HfNi2 [Fddd], (131) surface / an ML model of the study of adsorption in HSE06 (starting from r2SCAN's structures) / adsorption energy of H by HSE06 -0.9 eV
Cu2MnLa6BaO13 [P-1] / ML-r2SCAN / bulk modulus 124 GPa
Sc4AsSe2S [P2/m], neutral Sc-site vacancy, Sc-rich / ML-r2SCAN+rVV10 / formation energy 1.4 eV
Co2CaGe2 [I4/mmm] / ML-r2SCAN / formation energy -0.4 eV/atom
Ag2ZnGeTe2Se2 [C2] / ML-r2SCAN / electronic permittivity by r2SCAN 11
SnHf2N4(1 0 0) surface [Fd-3m] / an ML model of the study of adsorption in HSE06 (starting from r2SCAN's structures) / adsorption energy of Cl by HSE06 -0.8 eV
ZnBeS2 [I-42d], (103) surface, from the bulk band edges / ML-HSE06 / ionization energy 7.0 eV
ScAlNb2O8(1 0 1) surface [I-4m2], from the bulk band edges / ML-r2SCAN / ionization energy 7.2 eV
RhCuK2F6 [Fm-3m] / ML-r2SCAN / mean electron effective mass 1.1 m_e
MgThC(1 0 0) surface [P4/nmm] / ML-r2SCAN / surface energy 1.0 J/m2
film of Zr2Rh on 4H-SiC (0001) / ML-r2SCAN with HSE06 band edges (remark: this method failed a lab check) / electron barrier 1.1 eV
Cd5Y3S12 [P21/m] / ML-r2SCAN+rVV10 / estimated band gap 0.0 eV